Surrogate-model predictions

α-quartz SiO2 (space group P3221), Hf on Si's site next to K on Si's site by surrogate HSE06 hybrid DFT (remark: shallow levels aren't counted) → E_c − ε(3−/2−) 3.68 eV